ML estimates for possibly hypothetical materials (not first-principles results).

## Y₂Al₃Ga₃N₈ in P6̄
ML-r²SCAN+rVV10 results
bulk modulus B: 178 GPa

## Ba₂LaS₃ in P3̄m1
ML-HSE results
estimated energy gap: 0.0 eV

## TiZr in contact with a-Al₂O₃
ML-r²SCAN results
remark: a learned potential made the glass
unrelaxed W_sep: 4.0 J m⁻²

## Co(0001) bonded to rock salt-structured MgO(110)
ML-r²SCAN+rVV10 results
remark: this method failed a lab check
work of interfacial separation per unit area: 2.0 J m⁻²

## SnGeO4 in Pban, (100) surface
ML-r²SCAN results
surface formation energy: 1.3 J m⁻²

## Rb₄BaMn₃F₁₂ in R3
ML-r²SCAN+U results
estimated energy gap: 3.9 eV

## Cu₆Zn₃Sn₃Se₄S₈ in Cm, substitutional vanadium impurity at the tin site
ML-r²SCAN with HSE06 band edges results
remark: further charges may be stable
trap level E_t − E_v (+1/0): 0.2 eV

## GaP0.9375Sb0.0625/Hg0.5625Cd0.4375S0.9375Te0.0625 on GaP(001)
ML-HSE06 + spin-orbit coupling results
remark: this method failed a lab check
conduction band offset E_c(Hg₀.₅₆₂₅Cd₀.₄₃₇₅S₀.₉₃₇₅Te₀.₀₆₂₅) − E_c(GaP₀.₉₃₇₅Sb₀.₀₆₂₅): -1.2 eV

## YSc₂In₃Se₆ in C2/m, substitutional silver impurity at the scandium site, in the growth that favours it most
ML-r²SCAN+rVV10 with HSE06 band edges results
remark: further charges may be stable
ΔH_f (E_F = E_VBM + E_g/2): -0.3 eV

## LaZn(100) [Pm3̄m]/Ba₅Ta₄O₁₅(0001) [P3̄m1]
ML-r²SCAN+rVV10 results
remark: this method failed a lab check
interface separation energy: 1.4 J m⁻²

## amorphous Ge38Bi33S29
ML-r²SCAN+rVV10 results
remark: a learned potential made the glass
Young's modulus E: 37 GPa

## AlInP₂(100) [P4̄m2] [zincblende (110)] grown on TbN(100) [Fm3̄m]
ML-r²SCAN+rVV10 with HSE06 band edges results
remark: 4f levels left out
valence band offset E_v(AlInP₂) − E_v(TbN): 0.2 eV

## lead(IV) sulfide (PbS₂) in Pa3̄, (100) facet
ML-r²SCAN+rVV10 results
surface formation energy: 0.3 J m⁻²

## CdS(110) [F4̄3m] grown on Ho₂O₂Se(0001) [P3̄m1]
ML-r²SCAN+rVV10 with HSE06 band edges results
remark: 4f levels left out
valence band offset E_v(CdS) − E_v(Ho₂O₂Se): -1.0 eV

## LaPt₂(110) [Fd3̄m]/CdF₂(110) [Fm3̄m]
ML-r²SCAN+rVV10 results
remark: this method failed a lab check
interface separation energy: 2.3 J m⁻²

## La4AgTe3 in Pm-3m
ML-r²SCAN results
intraband plasma frequency: 2.8 eV

## BaCdHg₂At₂N₂ in Pmma
ML-r²SCAN+rVV10 results
bulk modulus B: 32 GPa

## Sr₂NbGa₂Te₇ in R3̄m
ML-HSE results
estimated energy gap: 0.1 eV

## Pd2Au2Al in I4/mmm
ML-r²SCAN results
bulk modulus B: 164 GPa

## Mg₂₁ZrTa₂Nb₇O₄₁ in P1
ML-r²SCAN+U results
hole mass: 14 mₑ

## Zr₅In₂As₃H₂ in P3m1
ML-r²SCAN results
estimated energy gap: 0.0 eV

## La4CSb2 in I4/mmm, (001) surface
ML-r²SCAN+rVV10 results
surface formation energy: 0.6 J m⁻²

## MnRh₂PtFe in P4/mmm
ML-r²SCAN results
G-modulus: 103 GPa

## amorphous C98Si2 at 2.289 g/cm³
ML-r²SCAN+rVV10 results
remark: a learned potential made the glass
formation energy E_f: 0.6 eV atom⁻¹

## Sb2O5 in C2, W on Sb's site
ML-HSE results
remark: further charges may be stable
trap level E_t − E_v (+1/0): 2.5 eV

## La₈CoRh₂Pt in P2/m
ML-r²SCAN results
formation energy: -0.5 eV atom⁻¹

## La₃YO₆ in R3̄, substitutional zirconium impurity at the yttrium site
ML-r²SCAN with HSE06 band edges results
remark: further charges may be stable
trap level E_t − E_v (+1/0): 5.0 eV

## Fr6HgSe4 in P63mc, (11-20) surface, from the bulk band edges
ML-HSE results
VBM depth below vacuum: 3.1 eV

## SbAs in P213, (210) surface, from the bulk band edges
ML-HSE results
VBM depth below vacuum: 4.8 eV

## V₂O₅(001) [P2₁/m]/Ni₃Sn₄(100) [C2/m]
ML-r²SCAN+rVV10 results
remark: this method failed a lab check
interface separation energy: 1.5 J m⁻²

## NaHg₂ in P6̄2m
ML-GGA-PBEsol results
ρ(300 K): 33 uOhm cm

## BaMo in contact with a-Al₂O₃, with 7 interfacial O atoms per nm²
ML-r²SCAN results
remark: a learned potential made the glass; this method failed a lab check
effective work function: 3.2 eV